Approximate values: calculated results with some random noise added.

The table lists the approximate HSE06 + spin-orbit coupling dopant segregation energy referenced to the bulk for Sn substituting for Si on the film side of the interface between Si and amorphous Ti₀.₅₀Si₀.₅₀ (sample 23, site 3, coordinated by 5 Ti and 2 Si) as about -0.81 eV.
For a system consisting of Li as an interstitial at the interface of Ge on Si(111) (1.95×10¹⁴ per cm²), the approximate HSE06 dopant segregation energy (interface minus Si bulk) is about 0.03 eV.
Approximate r2SCAN dopant energy difference (Si₀.₇₅Ge₀.₂₅ interior minus Si interior) for lead substituted for germanium or silicon at the interface of Si₀.₇₅Ge₀.₂₅ grown on Si(110) (1.19×10¹⁴ cm⁻²) (remark: the alloy is an ordered stand-in): 0.11 eV.
We consider a P6₃/mmc Hf(101̄1)/Fd3̄m MgAl₂O₄(110) Schottky contact (remark: this method failed a lab check: a barrier's change between two metals on one substrate), for which the approximate r2SCAN+rVV10 with HSE06 band edges n-type barrier height is about 2.92 eV.
Within approximate r2SCAN, the complex binding energy (energy cost of separating the pair) for N_Ge[1-] + Oᵢ[0] ⇌ (N_Ge-Oᵢ)[1-] for N on Ge's site next to interstitial O in diamond-cubic Ge (Fd-3m) comes to about 0.90 eV.
For the transition level ε(3+/2+) measured from the VBM for Si on Y's site next to Si on Y's site in cubic Y2O3 (Ia-3), the approximate r2SCAN value is about 0.07 eV.
Using approximate HSE06, we find that the dopant segregation energy (interface minus Si bulk) for selenium substituted for germanium or silicon at the interface of Si₀.₇₅Ge₀.₂₅ grown on Si(110) (1.19×10¹⁴ cm⁻²) (remark: the alloy is an ordered stand-in) is -0.07 eV.
Using approximate r2SCAN+rVV10, we find that the work of separation for I4/mmm HfH2(101) on Pm-3m Sc3InN(100) is 1.97 J/m^2.
Method: approximate r2SCAN with HSE06 band edges; property: n-type barrier height; structure: Hf₅Si₃ on top of AlGaN₂(0001̄) (remark: this method failed its lab check); value: about 1.39 eV.
For a system consisting of migration of the Cl interstitial in hexagonal BN (P6₃/mmc, q=-1), the approximate r2SCAN migration energy in the (0 0 1) plane is about 0.51 eV.
According to approximate PBE0, the transition level ε(1+/1-) measured from the VBM for Mg on In's site next to N on O's site in bixbyite In2O3 (Ia-3) equals 3.5 eV.
